Neural-network predictions:

Crystal & Symmetry & Method & G [GPa] \\
\hline
La3Al2GaAg8Au42 & P-6m2 & ML-r²SCAN & 20.6 \\